Estimates for ideal, clean interfaces

TaN(10-11) [P-6m2]/Nb(110) was studied in ML-estimated r2SCAN+rVV10, where its work of interfacial separation equals 4.45 J m-2.
LaMg(110)/CoGe2(201) was studied in ML-estimated r2SCAN+rVV10, where its work of interfacial separation equals 2.6 J m-2.
Within ML-estimated r2SCAN+rVV10, Sc3InN(110)/trigonal Si3N4(10-10) (remark: this method failed a lab check: work of separation) is found to have a work of interfacial separation of 2.95 J m-2.
Pb(100)/NdOCl(001) was studied in ML-estimated r2SCAN+rVV10 (remark: this method failed a lab check: work of separation), where its work of interfacial separation equals 0.25 J m-2.
Within ML-estimated r2SCAN+rVV10, Sb(0001)/CaF2(110) (remark: this method failed a lab check: work of separation) is found to have a work of interfacial separation of 0.26 J m-2.
AuSn(10-11)/TiAl(110) was studied in ML-estimated r2SCAN+rVV10, where its work of interfacial separation equals 2.54 J m-2.
P63/mmc Re(10-10) on Cmc21 Cs2S3(110) was studied in ML-estimated r2SCAN+rVV10 (remark: this method failed a lab check: work of separation), where its work of interfacial separation equals 1.22 J m-2.
Within ML-estimated r2SCAN+rVV10, Ta(110)/tetragonal HfO2(100) (remark: this method failed a lab check: work of separation) is found to have a work of interfacial separation of 2.1 J m-2.
Within ML-estimated r2SCAN+rVV10, B6P(10-11)/CuScS2(11-20) is found to have a work of interfacial separation of 1.99 J m-2.
Within ML-estimated r2SCAN+rVV10, Ru2Si(010)/V2AlC(10-10) is found to have a work of interfacial separation of 2.81 J m-2.
Pm-3m RuAl(100) on I4/mmm VNi3(001) was studied in ML-estimated r2SCAN+rVV10, where its work of interfacial separation equals 5.81 J m-2.
Within ML-estimated r2SCAN+rVV10, TiRe(110)/PdAs2(110) is found to have a work of interfacial separation of 3.57 J m-2.
Within ML-estimated r2SCAN+rVV10, PtSe2(0001)/PdHg(110) is found to have a work of interfacial separation of 0.8 J m-2.
Fm-3m DyH2(111) on Fm-3m Ir(110) was studied in ML-estimated r2SCAN+rVV10, where its work of interfacial separation equals 3.77 J m-2.
Within ML-estimated r2SCAN+rVV10, Ho(10-10)/Nb3Au(100) is found to have a work of interfacial separation of 3.48 J m-2.
Within ML-estimated r2SCAN+rVV10, BaAg2(011)/Sr2In2O5(100) (remark: this method failed a lab check: work of separation) is found to have a work of interfacial separation of 2.48 J m-2.
P-31m Ta2N(10-10) on F-43m AlP(110) was studied in ML-estimated r2SCAN+rVV10 (remark: this method failed a lab check: work of separation), where its work of interfacial separation equals 2.39 J m-2.
Within ML-estimated r2SCAN+rVV10, Pd3Sn(111)/monoclinic MoO2(10-1) is found to have a work of interfacial separation of 1.19 J m-2.
TaSb2(001)/YNiSb(110) was studied in ML-estimated r2SCAN+rVV10 (remark: this method failed a lab check: work of separation), where its work of interfacial separation equals 2.27 J m-2.
Within ML-estimated r2SCAN+rVV10, Mo5Si3(110)/ScSi(001) is found to have a work of interfacial separation of 2.97 J m-2.
bcc W(100)/Ag2GeS3(100) was studied in ML-estimated r2SCAN+rVV10 (remark: this method failed a lab check: work of separation), where its work of interfacial separation equals 2.58 J m-2.
the interface between CuZn(110) and InTaO4(−111) was studied in ML-estimated r2SCAN+rVV10 (remark: this method failed a lab check: a work of adhesion's change between two substrates), where its work of separation (WoS) equals 1.06 J m-2.
Within ML-estimated r2SCAN+rVV10, the interface between Pd(111) and ZrSiO4(100) (remark: this method failed a lab check: a work of adhesion's change between two substrates) is found to have a work of separation (WoS) of 1 J m-2.
P42/mnm CoGa3(111) on P63/mmc Li3As(0001) was studied in ML-estimated r2SCAN+rVV10 (remark: this method failed a lab check: work of separation), where its work of interfacial separation equals 1.04 J m-2.
WTe2(001)/PbS(100) was studied in ML-estimated r2SCAN+rVV10 (remark: this method failed a lab check: work of separation), where its work of interfacial separation equals 0.33 J m-2.
Within ML-estimated r2SCAN+rVV10, P4/mmm FeNi(001) on Pnma ScAlO3(100) (remark: this method failed a lab check: work of separation) is found to have a work of interfacial separation of 2.5 J m-2.
Within ML-estimated r2SCAN+rVV10, InSb(111)A/cubic ZrO2(111) is found to have a work of interfacial separation of 0.53 J m-2.
CuSe2(101)/CuGaS2(110) was studied in ML-estimated r2SCAN+rVV10 (remark: this method failed a lab check: work of separation), where its work of interfacial separation equals 0.43 J m-2.
Within ML-estimated r2SCAN+rVV10, Pbam Ru5Si3(100) on Pm-3m ScAl3(111) is found to have a work of interfacial separation of 4 J m-2.
Within ML-estimated r2SCAN+rVV10, NiSi(001)/TbTe(100) is found to have a work of interfacial separation of 1.56 J m-2.
Within ML-estimated r2SCAN+rVV10, PdAs2(110)/Pt6Si5(001) is found to have a work of interfacial separation of 2.16 J m-2.
MoSi2(001)/K2UO4(001) was studied in ML-estimated r2SCAN+rVV10 (remark: this method failed a lab check: work of separation), where its work of interfacial separation equals 0.4 J m-2.